SrHg (110) [Pm3̄m]/InSe (0001) [P6₃/mmc] / ML-r2SCAN+rVV10 (remark: this method failed a lab check) / work per unit area to separate the interface into two free surfaces: 0.8 J/m²
Ag (111) [Fm3̄m]/MnF₂ (110) [P4₂/mnm] / ML-r2SCAN+rVV10 with HSE06 band edges (remark: this method failed a lab check) / electron Schottky barrier: 2.3 eV
monolayer WSSe (Se side down) on Au(100) / ML-r2SCAN+rVV10 / unrelaxed W_sep: 0.7 J/m²
LaCuO₂ (011̄2) [R3̄m] on a CaTiSiO₅ (100) [P2₁/c] substrate / ML-r2SCAN+rVV10 with HSE06 band edges / valence-band edge of LaCuO₂ above that of CaTiSiO₅: 2.2 eV
ZrOTe [P4/nmm] / ML-DFT-r2SCAN / effective mass of holes: 0.5 mₑ
Cs₂WOCl₅ [I4mm] / ML-r2SCAN+U / effective mass of holes: 12 mₑ
Pb₂In₂S₅ [C2/m] / ML-r2SCAN+rVV10 / average lattice thermal conductivity κL at 300 K without isotope scattering (Boltzmann transport equation, r2SCAN): 1.1 W/m-K
LaNi₃/BAs (110) contact / ML-r2SCAN with HSE06 band edges (remark: this method failed a lab check) / electron Schottky barrier: 1.5 eV
TlAg₇Al₈S₁₆ [I4̄] / ML-r2SCANh / static dielectric constant ε0: 9
amorphous Si₁₇.₅Y₁₁.₃B₇.₇O₆₃.₅ / ML-r2SCAN+rVV10 (remark: a learned potential made the glass) / E: 75 GPa
HfMgGa₄Co₂Mo₂Ir₂ [Fm3̄m] / ML-r2SCAN+rVV10 / formation energy from the elements: -0.3 eV per atom
SnS₂ [P3̄m1], Cr at the Sn position / ML-r2SCAN+rVV10 with HSE06 band edges (remark: further charges may be stable) / acceptor ionization energy (0/-1): 1.4 eV
ZrSi₂N₄(102̄) surface [P2₁/c] / ML-DFT-r2SCAN / surface energy γ: 2.0 J/m²
Bi₂B₂SO₈ [P1] / ML-r2SCAN+rVV10 / estimated bandgap energy: 3.2 eV
PbSn₄O₁₀ [P4₂/mnm] / ML-r2SCAN+rVV10 / me*: 0.21 mₑ
Ir (111)/ML HfSe₂ / ML-r2SCAN+rVV10 / unrelaxed W_sep: 1.1 J/m²
KCrNpO4 [Imma] / ML-DFT-r2SCAN / me*: 4 mₑ
KAuEuS₃ [P1] / ML-r2SCAN+rVV10 / formation energy from the elements: -1.3 eV per atom
CaMgPt₃O₈ [R3̄m] / ML-r2SCAN+U / modulus of rigidity: 42 GPa
Mn2CoB3Pt [R-3m] / ML-r2SCAN, quasi-harmonic to first order / αV/3 at 300 K (r2SCAN): 10 10⁻⁶/K
BaNi4Ge6 [P-6m2] / ML-DFT-r2SCAN / formation energy from the elements: -0.2 eV per atom
Ba2Cd2As2S [R-3m] / ML-DFT-HSE06 / estimated bandgap energy: 1.4 eV
amorphous As24Ag7S69 / ML-r2SCAN with HSE06's shift (remark: a learned potential made the glass; this method failed a lab check) / estimated Tauc gap energy ET: 1.8 eV
KTaO₃/YSc₀.₂₅In₀.₇₅O₃ heterojunction (substrate: SrTiO₃(001)) / an ML model of a dielectric-dependent hybrid + SOC (remark: this method failed a lab check) / valence-band edge of KTaO₃ above that of YSc₀.₂₅In₀.₇₅O₃: -0.2 eV
Sn13Ge3As9Pd6Pt5 [P4/nmm], (001) surface / ML-RPBE / DFT (RPBE) adsorption energy for H*: 0.1 eV
amorphous La₁₈Al₁₆.₈Zr₄.₃O₆₀.₉ / ML-DFT-r2SCAN (remark: a learned potential made the glass) / low-frequency dielectric constant: 18
YAg₂SbS₄ [P2/m] / ML-DFT-r2SCAN / static dielectric constant ε0: 88
In₀.₁₂₅Ga₀.₈₇₅As₀.₆₈₇₅P₀.₃₁₂₅/In₀.₅Al₀.₅As₀.₂₅P₀.₇₅ heterojunction (substrate: GaAs(110)) / ML-HSE06 + SOC (remark: this method failed a lab check) / conduction-band edge of In₀.₅Al₀.₅As₀.₂₅P₀.₇₅ above that of In₀.₁₂₅Ga₀.₈₇₅As₀.₆₈₇₅P₀.₃₁₂₅: 0.1 eV
ZnAs2S6 [Pm] / ML-DFT-HSE06 (remark: without LO-TO splitting) / highest-frequency Γ mode without LO–TO splitting: 474 1/cm
SrYI₅ [C2/c], antisite Y on the Sr sublattice / ML-DFT-HSE06 (remark: further charges may be stable) / acceptor ionization energy (0/-1): 3.3 eV
K₂Zn₃SnAs₄(001) surface [Ibam] / ML-DFT-r2SCAN / E_vac − E_VBM: 2.1 eV
La₆Rh₃Ir(010) surface [P2₁/m] / ML-r2SCAN+rVV10 / surface energy γ: 0.9 J/m²